Estimates, from a fitted model

Hi all, just a reminder that the ML-estimated electronic permittivity of SnP2O4 is 4.1.
NbBr3Cl2 has an ML-estimated high-frequency dielectric constant that is 4.87.